We used a machine-learned model to estimate what the named method would give for every value below; these are not calculations or measurements. Some random noise has been added.

Using ML-predicted HSE06, we find that the pair stabilization energy (energy saved by combining two neutral defects into a neutral complex) for a single Cd atom replacing Si immediately neighbouring one Se atom in place of a host Ge atom in SiGe (F-43m) is 2.6 eV.
ML-predicted r2SCAN+rVV10 predicts the work of separation (relaxed separated slabs minus the joined interface, per unit area, with the impurity on its preferred side) for the Cd(0001)/B-ended Mo2B(001) (CuAl2 structure) interface with B at a dose of 9.0e14 cm^-2 (remark: this method has passed no lab check, and failed one on pairs that react) to be about 1.4 J/m2.
Modelling the nearest-neighbour configuration of Cd at a site normally held by Si and the Au interstitial in SiGe, ordered as zinc blende (the real alloy is random) (remark: all defects neutral) with ML-predicted HSE06, one finds that the pairwise binding energy is 1.17 eV.
Question: For Mg(0001) on B-ended MgB2(0001) (aluminium diboride structure) with 7.0 atoms of Mg per square nanometre where the two meet (remark: this method has passed no lab check, and failed one on pairs that react), what is the relaxed separation work (lower of the values for leaving the impurity on the film or on the substrate) in ML-predicted r2SCAN+rVV10? Answer: 1.82 J/m2.
